Estimates from a network trained on simulations for known or invented materials (not calculations)

| crystal | theory | remark | work of separation [J/m²] |
|---|---|---|---|
| bilayer NaBr(H2O)2 | ML-r2SCAN+rVV10 | this method failed a lab check | 0.389 |
| bilayer MnI2 | ML-r2SCAN+rVV10 | this method failed a lab check | 0.198 |
| bilayer Pt2AsV2 | ML-r2SCAN+rVV10 | this method failed a lab check | 0.443 |
| CuAlP2Se6 (2L) | ML-r2SCAN+rVV10 | this method failed a lab check | 0.270 |
| Mn2SbTe2 (2L) | ML-r2SCAN+rVV10 | this method failed a lab check | 0.441 |
| Sb4Te3Se3 (2L) | ML-r2SCAN+rVV10 | this method failed a lab check | 0.310 |
| bilayer CaAs2 | ML-r2SCAN+rVV10 | this method failed a lab check | 0.357 |
| Sb3Te4 (2L) | ML-r2SCAN+rVV10 | this method failed a lab check | 0.353 |
| bilayer VOF3 | ML-r2SCAN+rVV10 | this method failed a lab check | 0.230 |
| NaSbO2 (2L) | ML-r2SCAN+rVV10 | this method failed a lab check | 0.317 |
| SnP2 (2L) | ML-r2SCAN+rVV10 | this method failed a lab check | 0.360 |
| Bi bilayer | ML-r2SCAN+rVV10 | this method failed a lab check | 0.374 |